Machine-learning estimates for materials that may not exist:

At the ML-r2SCAN+rVV10 level, R-3m LaCuO2(11-20) on F-43m InP(110), fit 3 (remark: this method failed a lab check) shows a work of separation of 0.84 J/m².
According to ML-r2SCAN+rVV10, Al4C3(0001) (R-3m) covered by PdCoO2(01-15) (R-3m) (remark: this method failed a lab check) has a work of separation of 2.11 J/m².
At the ML-r2SCAN+rVV10 level, RbF(100) (Fm-3m) covered by SiGe(110) (F-43m), coincidence cell 2 (remark: this method failed a lab check) shows a work of separation of 0.17 J/m².
According to ML-r2SCAN+rVV10, La2O3(0001) (P-3m1) covered by TiCoSb(110) (F-43m) (remark: this method failed a lab check) has a work of separation of 1.74 J/m².
At the ML-r2SCAN+rVV10 level, InP(110) (F-43m) covered by YGa2(10-11) (P6/mmm) (remark: this method failed a lab check) shows a work of separation of 1.42 J/m².
According to ML-r2SCAN+rVV10, CaMg2N2(10-11) (P-3m1) covered by Cr2AlC(0001) (P63/mmc) (remark: this method failed a lab check) has a work of separation of 1.63 J/m².
According to ML-r2SCAN+rVV10, ZrH2(101) (I4/mmm) covered by Bi2Se3(0001) (R-3m), coincidence cell 2 (remark: this method failed a lab check) has a work of separation of 0.95 J/m².
At the ML-r2SCAN+rVV10 level, SrTiO3(100) (Pm-3m) covered by SrGd2O4(001) (Pnma) (remark: this method failed a lab check) shows a work of separation of 1.87 J/m².